Task: estimate the ML model of a dielectric-dependent hybrid + SOC result for the junction between β-AlIn0.25Ga0.75O3 and β-Al0.25In0.5Ga1.25O3 on β-Al0.5Ga1.5O3(001) (remark: this method failed a lab check).
Answer: ΔEv (β-AlIn0.25Ga0.75O3 relative to β-Al0.25In0.5Ga1.25O3) -0.36 eV

Q: What does an ML model of a dielectric-dependent hybrid + SOC give for the junction between LaGaO3 and PbTi0.5Ge0.5O3 on NdGaO3(001) (remark: this method failed a lab check)?
A: The ΔEv (LaGaO3 relative to PbTi0.5Ge0.5O3) is -1.19 eV.

Task: estimate the ML model of a dielectric-dependent hybrid + SOC result for the junction between β-(In0.25Ga0.75)2O3 and β-Al0.25In0.5Ga1.25O3 on β-In0.25Ga1.75O3(−201) (remark: this method failed a lab check).
Answer: ΔEv (β-In0.5Ga1.5O3 relative to β-Al0.25In0.5Ga1.25O3) -0.06 eV

Task: estimate the ML model of a dielectric-dependent hybrid + SOC result for the junction between β-AlIn0.25Ga0.75O3 and β-AlGaO3 on β-Ga2O3(−201) (remark: this method failed a lab check).
Answer: ΔEv (β-AlIn0.25Ga0.75O3 relative to β-AlGaO3) 0.14 eV

Q: What does an ML model of a dielectric-dependent hybrid + SOC give for the junction between β-Al0.5In0.25Ga1.25O3 and β-(Al0.375Ga0.625)2O3 on β-Al1.25In0.25Ga0.5O3(010) (remark: this method failed a lab check)?
A: The ΔEv (β-Al0.5In0.25Ga1.25O3 relative to β-Al0.75Ga1.25O3) is 0.11 eV.

Task: estimate the ML model of a dielectric-dependent hybrid + SOC result for the junction between PbTiO3 and NaNb0.75Sb0.25O3 on GdScO3(001) (remark: this method failed a lab check).
Answer: ΔEv (PbTiO3 relative to NaNb0.75Sb0.25O3) 1.29 eV

Q: What does an ML model of a dielectric-dependent hybrid + SOC give for the junction between AgTa0.75Nb0.25O3 and KTa0.5Nb0.5O3 on SrZrO3(001) (remark: this method failed a lab check)?
A: The ΔEv (AgTa0.75Nb0.25O3 relative to KTa0.5Nb0.5O3) is 0.38 eV.

Q: What does an ML model of a dielectric-dependent hybrid + SOC give for the junction between β-AlIn0.25Ga0.75O3 and β-Al0.5In0.25Ga1.25O3 on β-AlGaO3(010) (remark: this method failed a lab check)?
A: The ΔEv (β-AlIn0.25Ga0.75O3 relative to β-Al0.5In0.25Ga1.25O3) is -0.19 eV.

Task: estimate the ML model of a dielectric-dependent hybrid + SOC result for the junction between KNbO3 and Ba0.5Pb0.5Sn0.25Ti0.75O3 on KTaO3(001) (remark: this method failed a lab check).
Answer: ΔEv (KNbO3 relative to Ba0.5Pb0.5Sn0.25Ti0.75O3) -0.47 eV

Q: What does an ML model of a dielectric-dependent hybrid + SOC give for the junction between PbHfO3 and SrZr0.75Hf0.25O3 on LaScO3(001) (remark: this method failed a lab check)?
A: The ΔEv (PbHfO3 relative to SrZr0.75Hf0.25O3) is 1.30 eV.

Q: What does an ML model of a dielectric-dependent hybrid + SOC give for the junction between CaHfO3 and LaAlO3 on LaAl0.75Ga0.25O3(001) (remark: this method failed a lab check)?
A: The ΔEv (CaHfO3 relative to LaAlO3) is -0.24 eV.

Q: What does an ML model of a dielectric-dependent hybrid + SOC give for the junction between PbTiO3 and AgTa0.75Nb0.25O3 on NaNbO3(001) (remark: this method failed a lab check)?
A: The ΔEv (PbTiO3 relative to AgTa0.75Nb0.25O3) is 0.44 eV.

Q: What does an ML model of a dielectric-dependent hybrid + SOC give for SrSn0.75Ti0.25O3/AgTaO3 on PbTi0.5Hf0.5O3(001) (remark: this method failed a lab check)?
A: The ΔEv (SrSn0.75Ti0.25O3 relative to AgTaO3) is -0.94 eV.

Task: estimate the ML model of a dielectric-dependent hybrid + SOC result for the junction between β-(Al0.75Ga0.25)2O3 and β-(Al0.625Ga0.375)2O3 on β-Al2O3(−201) (remark: this method failed a lab check).
Answer: ΔEv (β-Al1.5Ga0.5O3 relative to β-Al1.25Ga0.75O3) -0.10 eV

Q: What does an ML model of a dielectric-dependent hybrid + SOC give for the junction between β-Al0.5In0.25Ga1.25O3 and β-(Al0.375Ga0.625)2O3 on β-AlGaO3(001) (remark: this method failed a lab check)?
A: The ΔEv (β-Al0.5In0.25Ga1.25O3 relative to β-Al0.75Ga1.25O3) is 0.18 eV.

Q: What does an ML model of a dielectric-dependent hybrid + SOC give for the junction between PbZr0.25Ti0.75O3 and NaSbO3 on NdGaO3(001) (remark: this method failed a lab check)?
A: The ΔEv (PbZr0.25Ti0.75O3 relative to NaSbO3) is 2.10 eV.

Task: estimate the ML model of a dielectric-dependent hybrid + SOC result for PbHf0.25Sn0.75O3/BaZr0.75Ge0.25O3 on PbZr0.75Ti0.25O3(001) (remark: this method failed a lab check).
Answer: ΔEv (PbHf0.25Sn0.75O3 relative to BaZr0.75Ge0.25O3) 0.81 eV

Q: What does an ML model of a dielectric-dependent hybrid + SOC give for the junction between AgNbO3 and SrHfO3 on PbZrO3(001) (remark: this method failed a lab check)?
A: The ΔEv (AgNbO3 relative to SrHfO3) is 1.23 eV.

Task: estimate the ML model of a dielectric-dependent hybrid + SOC result for the junction between SrHfO3 and La0.5Bi0.5InO3 on SrTiO3(001) (remark: this method failed a lab check).
Answer: ΔEv (SrHfO3 relative to La0.5Bi0.5InO3) -1.21 eV

Q: What does an ML model of a dielectric-dependent hybrid + SOC give for the junction between SrSn0.75Ge0.25O3 and CaHfO3 on LaGaO3(001) (remark: this method failed a lab check)?
A: The ΔEv (SrSn0.75Ge0.25O3 relative to CaHfO3) is -0.28 eV.

Task: estimate the ML model of a dielectric-dependent hybrid + SOC result for the junction between KTaO3 and SrSnO3 on BaSnO3(001) (remark: this method failed a lab check).
Answer: ΔEv (KTaO3 relative to SrSnO3) 0.55 eV

Q: What does an ML model of a dielectric-dependent hybrid + SOC give for the junction between β-(Al0.375Ga0.625)2O3 and β-Al0.5In0.25Ga1.25O3 on β-AlGaS3(001) (remark: this method failed a lab check)?
A: The ΔEv (β-Al0.75Ga1.25O3 relative to β-Al0.5In0.25Ga1.25O3) is -0.21 eV.

Task: estimate the ML model of a dielectric-dependent hybrid + SOC result for PbTiO3/AgNbO3 on YInO3(001) (remark: this method failed a lab check).
Answer: ΔEv (PbTiO3 relative to AgNbO3) 0.25 eV

Q: What does an ML model of a dielectric-dependent hybrid + SOC give for the junction between SrPb0.75Ti0.25O3 and NaSbO3 on BaZr0.75Sn0.25O3(001) (remark: this method failed a lab check)?
A: The ΔEv (SrPb0.75Ti0.25O3 relative to NaSbO3) is 0.96 eV.

Q: What does an ML model of a dielectric-dependent hybrid + SOC give for the junction between KTa0.25Sb0.75O3 and KTaO3 on SrTiO3(001) (remark: this method failed a lab check)?
A: The ΔEv (KTa0.25Sb0.75O3 relative to KTaO3) is -0.37 eV.

Q: What does an ML model of a dielectric-dependent hybrid + SOC give for LaInO3/BaSnO3 on PbSnO3(001) (remark: this method failed a lab check)?
A: The ΔEv (LaInO3 relative to BaSnO3) is 0.69 eV.

Task: estimate the ML model of a dielectric-dependent hybrid + SOC result for SrHfO3/SrSnO3 on KTaO3(001) (remark: this method failed a lab check).
Answer: ΔEv (SrHfO3 relative to SrSnO3) 0.25 eV

Q: What does an ML model of a dielectric-dependent hybrid + SOC give for SrSnO3/Ba0.5Sr0.5Hf0.25Ti0.75O3 on Ba0.5Sr0.5Zr0.5Ti0.5O3(001) (remark: this method failed a lab check)?
A: The ΔEv (SrSnO3 relative to Ba0.5Sr0.5Hf0.25Ti0.75O3) is -0.81 eV.

Q: What does an ML model of a dielectric-dependent hybrid + SOC give for the junction between β-Al0.5In0.25Ga1.25O3 and β-Al0.5In0.5GaO3 on β-Al0.75Ga1.25O3(−201) (remark: this method failed a lab check)?
A: The ΔEv (β-Al0.5In0.25Ga1.25O3 relative to β-Al0.5In0.5GaO3) is -0.26 eV.

Q: What does an ML model of a dielectric-dependent hybrid + SOC give for the junction between Ba0.5Ca0.5TiO3 and SrTiO3 on BaSn0.5Ge0.5O3(001) (remark: this method failed a lab check)?
A: The ΔEv (Ba0.5Ca0.5TiO3 relative to SrTiO3) is -0.08 eV.

Task: estimate the ML model of a dielectric-dependent hybrid + SOC result for the junction between SrHfO3 and BaZr0.25Sn0.75O3 on SrZrO3(001) (remark: this method failed a lab check).
Answer: ΔEv (SrHfO3 relative to BaZr0.25Sn0.75O3) 0.00 eV

Task: estimate the ML model of a dielectric-dependent hybrid + SOC result for the junction between BiGaO3 and PbTiO3 on GdScO3(001) (remark: this method failed a lab check).
Answer: ΔEv (BiGaO3 relative to PbTiO3) -0.24 eV